## Nd$_{2}$YZrTi$_{3}$Sb$_{4}$N$_{5}$ (Imma), (0 0 1) face
ML-r2SCAN results
surface energy: 0.28 J/m²

## Zn$_{2}$Si$_{2}$As$_{3}$P (C2)
ML-HSE06 with spin-orbit coupling where it matters, averaged at 300 K, over all directions results
mean hole mass in HSE06: 0.37 mₑ

## Gd$_{2}$BiAuO$_{6}$ (P$\bar{1}$), neutral missing O atom, O-rich growth conditions
ML-r2SCAN results
formation energy: 2.22 eV

## SrPd$_{2}$B$_{2}$ (I4/mmm)
ML-r2SCAN results
remark: without LO-TO splitting
highest zone-center phonon: 672 cm⁻¹

## Ba$_{2}$IrCuP$_{2}$ (P$\bar{6}$m2)
ML-r2SCAN results
shear modulus: 35.9 GPa

## Ge$_{15}$Te$_{75}$S$_{10}$ glass (at.%)
ML-HSE06 results
remark: a learned potential made the glass
estimated gap without tail states: 1.32 eV

## Sc3Ga5W8N20 (R-3m)
ML-r2SCAN results
mean linear thermal expansion at 300 K: 5.1 ppm/K

## β-Al$_{0.5}$In$_{0.25}$Ga$_{1.25}$O$_{3}$/β-AlGa$_{0.5}$In$_{0.5}$O$_{3}$ (substrate: β-Al$_{1.25}$Ga$_{0.75}$O$_{3}$(010))
an ML model of a dielectric-dependent hybrid + spin-orbit coupling results
remark: this method failed a lab check
electron barrier from the first layer into the second: -0.25 eV